A fitted model's guesses for real and hypothetical materials.

Crystal & Theory & Remark & Energy of formation ΔE$_f$ [eV atom⁻¹] \\
\hline
nickel-zirconium-lanthanum amorphous alloy (48 at.% Ni, 43 at.% Zr and 9 at.% La) & ML-r2SCAN & a learned potential made the glass & -0.26 \\
a-Mg$_{24.2}$Ti$_{9.8}$Si$_{6.4}$Na$_{2.1}$O$_{57.5}$ & ML-r2SCAN+rVV10 & a learned potential made the glass & -3.04 \\
amorphous Si74H26 at 1.842 g/cm³ & ML-r2SCAN+rVV10 & a learned potential made the glass & 0.23 \\
tantalum-zirconium-copper amorphous alloy (57 at.% Ta, 35 at.% Zr and 8 at.% Cu) & ML-r2SCAN & a learned potential made the glass & 0.18 \\
amorphous Si96La4 oxynitride with 41% N & ML-r2SCAN+rVV10 & a learned potential made the glass & -2.12 \\
a-Y$_{41.5}$O$_{50.9}$N$_{7.6}$ & ML-r2SCAN+rVV10 & a learned potential made the glass & -3.47 \\
tungsten-palladium-phosphorus amorphous alloy (72 at.% W, 10 at.% Pd and 18 at.% P) & ML-r2SCAN & a learned potential made the glass & 0.18 \\
amorphous arsenic-tellurium-selenium (18 at.% As, 32 at.% Te and 50 at.% Se) & ML-r2SCAN+rVV10 & a learned potential made the glass & 0.06 \\
amorphous Ge24Se69Te7 & ML-r2SCAN+rVV10 & a learned potential made the glass & -0.12 \\
aluminum-lutetium-phosphorus amorphous alloy (71 at.% Al, 9 at.% Lu and 20 at.% P) & ML-r2SCAN & a learned potential made the glass & -0.26 \\
amorphous Sn10Ge8Te25Se57 & ML-r2SCAN+rVV10 & a learned potential made the glass & -0.09 \\
a-Si$_{20.9}$Sc$_{11.7}$Zr$_{7.6}$O$_{29.9}$N$_{29.9}$ & ML-r2SCAN+rVV10 & a learned potential made the glass & -2.33 \\
amorphous Ge25Sb34Te20Se21 & ML-r2SCAN+rVV10 & a learned potential made the glass & 0.01 \\
a-Ga$_{13.1}$Sn$_{11.6}$In$_{11.2}$Si$_{1.5}$O$_{62.6}$ & ML-r2SCAN+rVV10 & a learned potential made the glass & -1.89 \\
a-(Si$_{0.63}$Zr$_{0.37}$)O$_2$ & ML-r2SCAN+rVV10 & a learned potential made the glass & -3.19 \\
amorphous Si55Ta37Hf8 oxide & ML-r2SCAN+rVV10 & a learned potential made the glass & -3.03 \\
a-Al$_{25.7}$Hf$_{8.4}$Y$_{4.2}$O$_{61.7}$ & ML-r2SCAN+rVV10 & a learned potential made the glass & -3.42 \\
amorphous silver-silicon-selenium-sulfur (4 at.% Ag, 33 at.% Si, 30 at.% Se and 33 at.% S) & ML-r2SCAN+rVV10 & a learned potential made the glass & -0.42 \\
amorphous germanium-arsenic-selenium (6 at.% Ge, 51 at.% As and 43 at.% Se) & ML-r2SCAN+rVV10 & a learned potential made the glass & -0.02 \\
amorphous Hf43Zr35Al22 oxynitride with 40% N & ML-r2SCAN+rVV10 & a learned potential made the glass & -2.76 \\
a-Ga$_{25.1}$In$_{13}$W$_{1.2}$O$_{60.7}$ & ML-r2SCAN+rVV10 & a learned potential made the glass & -1.94 \\
a-Si$_{26.1}$Li$_{10.5}$B$_{2.3}$O$_{61}$ & ML-r2SCAN+rVV10 & a learned potential made the glass & -2.85 \\
a-Ti$_{14.8}$Nb$_{14.5}$Hf$_{1.5}$O$_{69.1}$ & ML-r2SCAN+rVV10 & a learned potential made the glass & -3.09 \\
amorphous Mo43Si28Nb19Ge10 oxide & ML-r2SCAN+rVV10 & a learned potential made the glass & -2.49 \\
amorphous Al82Si10Y8 oxide & ML-r2SCAN+rVV10 & a learned potential made the glass & -3.26 \\
amorphous Si92La8 oxynitride with 50% N & ML-r2SCAN+rVV10 & a learned potential made the glass & -1.99 \\
amorphous niobium-germanium-sulfur (17 at.% Nb, 18 at.% Ge and 65 at.% S) & ML-r2SCAN+rVV10 & a learned potential made the glass & -0.47 \\
a-B$_{24.1}$Ge$_{8.7}$Ga$_{3.4}$Ta$_{1.5}$O$_{62.3}$ & ML-r2SCAN+rVV10 & a learned potential made the glass & -2.29 \\
a-Zr$_{14.5}$Al$_{12.3}$Hf$_{10.4}$O$_{51.4}$N$_{11.3}$ & ML-r2SCAN+rVV10 & a learned potential made the glass & -3.16 \\
amorphous Co78Sr22 oxide & ML-r2SCAN+rVV10 & a learned potential made the glass & -1.93 \\
amorphous Ti67Hf12Zr21 & ML-r2SCAN & a learned potential made the glass & 0.13 \\
a-Hf$_{30.8}$Si$_{2.9}$Ge$_{2.9}$O$_{43}$N$_{20.3}$ & ML-r2SCAN+rVV10 & a learned potential made the glass & -2.86 \\